A fitted model's guesses for known or invented materials (not first-principles results):

ML-r²SCAN run on In5Ge3 [P-3m1] finished: room-temperature resistivity = 33.0 uOhm cm
ML-r2SCAN+rVV10 with HSE06 band edges run on Cmc2₁ Al₄CO₄(010)/I4/m CsAgO(100) interface finished: ΔE_v (Al₄CO₄ relative to CsAgO) = -2.12 eV
ML-HSE run on F5 Ho3 O2 [Pnma, orthorhombic] finished: ε_inf = 2.85
ML-GGA-PBEsol run on O3 Sc4 Te1 (201) [Cmmm, orthorhombic] finished: E_surf = 0.71 J/m²
ML-r2SCAN+rVV10 run on monolayer ZrS3 on W(110) finished: energy per unit area to separate the interface into unrelaxed slabs = 4.91 J/m²
ML-GW (G0W0@r2SCAN) run on Dion–Jacobson CsLaTa₂O₇ finished: predicted energy gap = 4.32 eV
ML-r²SCAN run on NbSi₃ (niobium silicide) [P6₃/mmc, hexagonal], (0001) surface finished: work function Φ = 4.56 eV
ML-r2SCAN with HSE06 band edges run on Mg2Cd5Bi6Se16 [C2/m], Se vacancy, in the growth that favours it most (remark: further charges may be stable) finished: defect formation energy with E_F halfway between the VBM and CBM = 0.54 eV
ML-r2SCAN with HSE06 band edges run on B1 La1 O5 Si1 [P3₁, trigonal], substitutional Mg on the La site (MgLa), at the defect's most favorable μ limit (remark: further charges may be stable) finished: defect formation energy with E_F halfway between the VBM and CBM = 0.88 eV
ML-HSE06 on a learned potential's paths run on Ca5In5P3Se5N2 [R3m], Se migration by the interstitial mechanism, path: the easiest finished: migration barrier E_m = 0.66 eV
ML-HSE run on B12 Ge5 Si1 Sn2 Sr1 (131) [C2, monoclinic], from the bulk band edges finished: ionization potential (IP) = 4.86 eV
ML-r2SCAN+rVV10 run on bilayer of Nb₂MgSe₆ (remark: this method failed a lab check) finished: work of adhesion (W_ad) = 0.321 J/m²
an ML model of the study of adsorption in HSE06+D4 (starting from r2SCAN's structures) run on Nb₂ErB₂ (niobium erbium boride) [P4/mbm, tetragonal], (201) surface finished: ΔE_ads of H (HSE06-D4) = -1.37 eV
ML-r2SCAN with HSE06's shift run on non-crystalline Ga₄₉Se₁₃Te₃₈ (remark: a learned potential made the glass; this method failed a lab check) finished: predicted band gap energy by the Tauc method = 1.16 eV
ML-r²SCAN run on non-crystalline Si₀.₉₅Y₀.₀₅O₁.₉₇₅ (remark: a learned potential made the glass) finished: ΔE_form = -2.95 eV per atom
ML-r²SCAN run on diamond(100) contacted by CaGe finished: specific interfacial energy = 4.04 J/m²
ML-r2SCAN+rVV10 run on RbLiWS₄ (rubidium lithium tungsten sulfide) [P2₁/m, monoclinic] finished: effective mass (holes) = 1.43 mₑ
ML-r²SCAN run on Bi1 La4 Lu1 O24 V6 [F222, orthorhombic] finished: shear modulus = 40.5 GPa
ML-DD-RSH-CAM run on SrIn₂P₂ (strontium indium phosphide) [P6₃/mmc, hexagonal], P vacancy (VP) (remark: further charges may be stable) finished: (+1/0) charge transition level above the VBM = 0.25 eV
ML-r2SCAN with HSE06 band edges run on SiGe(100) contacted by Nb₅Sb₄ (remark: this method failed a lab check) finished: n-type Schottky barrier = 0.64 eV
ML-HSE run on LiH8C12O5 [Cc] (remark: without LO-TO splitting) finished: ω_max(Γ) = 3413 cm-1
ML-HSE06 + SOC run on Ga₀.₈₁₂₅Al₀.₁₈₇₅As/GaP₀.₀₆₂₅As₀.₉₃₇₅ heterojunction on a (001) GaAs substrate (remark: this method failed a lab check) finished: ΔE_v (Al₀.₁₈₇₅Ga₀.₈₁₂₅As relative to GaAs₀.₉₃₇₅P₀.₀₆₂₅) = -0.09 eV
ML-r²SCAN run on a-SiO₂/a-HfO₂ (oxide layer: 50% B + 50% La) (remark: a learned potential made the glass; this method failed a lab check; the HfO2 is largely crystalline) finished: threshold voltage shift ΔV_th = -0.466 V
ML-r2SCAN+rVV10 with HSE06 band edges run on monolayer ZrNCl on Pb(110) (remark: this method failed a lab check) finished: n-type Schottky barrier = 0.13 eV
ML-r2SCAN+U run on Cl6 Hg2 Ni2 S1 [Fd-3m, cubic] finished: effective mass (holes) = 3.2 mₑ
ML-r²SCAN run on Co2RhAl3 [P4/mmm] finished: plasma frequency ω_p = 3.98 eV
ML-r2SCAN+rVV10 run on Cmmm Nb₅B₆(010)/Pm-3m NiAl(110) (remark: this method failed a lab check) finished: ideal work of separation (W_sep) = 3.97 J/m²
ML-r2SCAN+rVV10 run on C(001) (diamond type) covered by Ir(001) (remark: this method failed a lab check) finished: separation work = 4.55 J/m²
ML-r2SCAN and r2SCAN+rVV10 run on ordered Na₀.₈₇₅Li₀.₁₂₅CrSe₂ [P3₁21, trigonal] finished: ε_inf = 8.5
ML-r2SCAN+rVV10 with HSE06 band edges run on P2₁/c Ag₂SiS₃(10-1)/I-42d CuGaSe₂(101) interface finished: ΔE_v (Ag₂SiS₃ relative to CuGaSe₂) = -0.80 eV
ML-HSE06 + SOC run on Ga₀.₁₂₅In₀.₈₇₅As/Hg₀.₂₅Mg₀.₇₅S₀.₈₇₅Te₀.₁₂₅ heterojunction on a (001) GaAs₀.₂₅Sb₀.₇₅ substrate (remark: this method failed a lab check) finished: ΔE_c (Hg₀.₂₅Mg₀.₇₅S₀.₈₇₅Te₀.₁₂₅ relative to In₀.₈₇₅Ga₀.₁₂₅As) = 0.67 eV
ML-r2SCAN+rVV10 with HSE06 band edges run on P-4m2 AlInAs2(100) [zincblende (110)] on Pmc21 AlGaN2(110) [wurtzite (10-10)] finished: ΔE_v (AlInAs₂ relative to AlGaN₂) = 1.94 eV